Li3Sc5W12Si16 [P1] / ML-PBEsol / G 102 GPa